Learned estimates of DFT results for materials that may not exist (not calculations):

ML-r2SCAN with HSE06 band edges gives the Li_Cd defect in Cd₂ZnMoO₆ (No. 87) (in the growth regime where the defect forms most readily) (remark: further charges may be stable) a formation energy with Fermi level in mid gap of 1.06 eV. ML-r2SCAN with HSE06 band edges gives interstitial O in Nd2OS2 (P21/c) (in the growth that favours it most) (remark: further charges may be stable) a formation energy with Fermi level in mid gap of 1.51 eV. an ML model of the study of a defect (r2SCAN, against HSE06's band edges) gives vanadium on the Ge site in In₄GeS₄ (No. 205) (remark: further charges may be stable) a defect's formation energy in mid-gap, under the growth that favours it of 2.08 eV. ML-r2SCAN with HSE06 band edges predicts that Be on Ga's site in RaSrLa2GaFeO8 (P-1) (in the growth that favours it most) (remark: further charges may be stable) has a formation energy with Fermi level in mid gap of 0.01 eV.